None of the values below was calculated or measured; each is a machine-learned estimate of what the named method would yield. Some random noise has been added.

For the interfacial work of separation (both surfaces relaxed, impurity retained by the one that binds it more strongly) of the Ag(111)-on-α-cristobalite-structured SiO2(111) interface carrying titanium at 0.67 monolayer coverage (remark: this method failed a lab check: a work of adhesion's change between two substrates), surrogate r²SCAN+rVV10 yields about 1.9 J m-2.
Q: What is the surrogate r2SCAN meta-GGA film-substrate work of separation (including relaxation, with the impurity remaining on the surface where it is more stable) for Fe(110) bonded to O-terminated PdCoO2(0001) with 2.9 atoms/nm² of nitrogen in between (remark: not checked against measurements)? A: 2.8 J m-2.
Question: For Sn(100) in contact with Ti-terminated Ti3SiC2(0001) across an interface containing boron impurities at 1.1e15 cm⁻² (remark: not checked against measurements), what is the interfacial work of separation in surrogate r2SCAN meta-GGA? Answer: 2.02 J m-2.
Within the surrogate r²SCAN+rVV10 approximation, the impurity-modified work of separation for Ba(110) on Ni2Si(210) with an amount of titanium equivalent to 1.57 ML between them (remark: this method has passed no lab check, and failed one on pairs that react) takes the value about 1.7 J m-2.
Note on Ni(001) on Pd-terminated PdCoO2(0001) with boron at 11.5 atoms per nm² trapped beneath the film (remark: this method has passed no lab check, and failed one on pairs that react): relaxed work of adhesion with surrogate r²SCAN+rVV10 is 5.7 J m-2.
Surrogate r²SCAN+rVV10 | Ir(111) on B-terminated TiB2(0001) with an amount of manganese equivalent to 1/3 ML between them (remark: this method has passed no lab check, and failed one on pairs that react) | relaxed separation work | about 4.07 J m-2
